Estimates, from a fitted model

# ML-estimated mean atomic volume [Å³ per atom]; ML-estimated highest phonon frequency [cm⁻¹]; ML-estimated melting point [K]; ML-estimated volume modulus [gigapascals]; ML-estimated polycrystalline shear modulus [GPa]
H5GeC2SIN6 is 14.04 3500 490 13 6.9
Ba4F6O is 19.89 370 1630 58 26
ErNbAg is 21.1 200 1457 100 37
K2FeCo2CuO6 is 13.89 700 1371 68 29
Na0.3Y1.6Fe0.4O2.92 is 13.30 670 2038 140 59
MnAl4Au2 is 16.58 330 1197 120 53
MgMo2Se4 is 20.8 330 1560 80 33
tetragonal Sr7AgGa2 (No. 139) is 38.1 140 914 23 11